glassy tantalum aluminum hafnium oxide (Ta0.51Al0.37Hf0.12O2.07); ML-r2SCAN with HSE06's shift (remark: a learned potential made the glass; this method failed a lab check); estimated Tauc gap: 4.87 eV
amorphous Al7S74Y19; ML-r2SCAN with HSE06's shift (remark: a learned potential made the glass; this method failed a lab check); estimated Tauc gap: 2.62 eV
amorphous Zr70Si18Zn12 oxynitride with 50% N; ML-r2SCAN with HSE06's shift (remark: a learned potential made the glass; this method failed a lab check); estimated Tauc gap: 3.20 eV
glassy silicon calcium magnesium oxide (Si0.48Ca0.44Mg0.08O1.48); ML-r2SCAN with HSE06's shift (remark: a learned potential made the glass; this method failed a lab check); estimated Tauc gap: 6.23 eV
glassy Ti-Nb-La-O (cation ratio Ti:Nb:La = 76:19:5); ML-r2SCAN with HSE06's shift (remark: a learned potential made the glass; this method failed a lab check); estimated Tauc gap: 4.06 eV
glassy zirconium tantalum yttrium oxide (Zr0.5Ta0.41Y0.09O2.16); ML-r2SCAN with HSE06's shift (remark: a learned potential made the glass; this method failed a lab check); estimated Tauc gap: 4.85 eV
glassy As-In-Si (44 at.% In and 11 at.% Si, balance As); ML-r2SCAN with HSE06's shift (remark: a learned potential made the glass; this method failed a lab check); estimated Tauc gap: 0.79 eV
glassy tellurium lead oxide (Te0.74Pb0.26O1.74); ML-r2SCAN with HSE06's shift (remark: a learned potential made the glass; this method failed a lab check); estimated Tauc gap: 3.57 eV
amorphous B77La23 oxide; ML-r2SCAN with HSE06's shift (remark: a learned potential made the glass; this method failed a lab check); estimated Tauc gap: 6.70 eV
glassy Te-Sb-Ga-Ge (25 at.% Sb, 13 at.% Ga and 9 at.% Ge, balance Te); ML-r2SCAN with HSE06's shift (remark: a learned potential made the glass; this method failed a lab check); estimated Tauc gap: 0.63 eV
amorphous Co40Al33Zr27 oxide; ML-r2SCAN with HSE06's shift (remark: a learned potential made the glass; this method failed a lab check); estimated Tauc gap: 4.30 eV
glassy Y-Ge-O (cation ratio Y:Ge = 78:22); ML-r2SCAN with HSE06's shift (remark: a learned potential made the glass; this method failed a lab check); estimated Tauc gap: 5.07 eV